# Estimates from a network trained on simulations for materials that may not exist

At the ML-r2SCAN+D3 level, Ge₀.₀₇Si₀.₁₆S₀.₇₇ glass (remark: a learned potential made the glass) shows a formation energy per atom of -0.34 eV per atom. According to ML-hybrid DFT (HSE06), Ta₄Pd₁₅O₅ (tantalum palladium oxide) (R3̄m) has an estimated electronic band gap of 0.00 eV. At the ML-r2SCAN+rVV10 level, the KBr (110) (rock salt type)–Cd (0001) interface (remark: this method failed a lab check) shows an interfacial cleavage energy of 0.31 J/m². At the ML-r2SCAN+rVV10 level, amorphous Si73B27 oxynitride with 65% N (remark: a learned potential made the glass) shows a Young modulus of 171 GPa. According to ML-r2SCAN+rVV10 with HSE06 band edges, an As-for-Se substitution in ordered Sn₀.₇₅Ge₀.₂₅Se (Pm) (at the defect's most favorable μ limit) (remark: further charges may be stable) has a ΔHf (EF = E_VBM + Eg/2) of 0.36 eV. At the ML model of a dielectric-dependent hybrid+SOC level, KTaO3/LaAl0.25Ga0.75O3 on KNbO3(001) (remark: this method failed a lab check) shows a VBO (KTaO₃ relative to LaAl₀.₂₅Ga₀.₇₅O₃) of -0.17 eV. At the ML-hybrid DFT (HSE06) level, CsRbAgBi intermetallic (P2₁/m) shows an estimated electronic band gap of 1.41 eV. At the ML-DFT (r2SCAN) level, C₄H₁₂N₂S₂Zn (C2/c) shows a static k value of 4.47.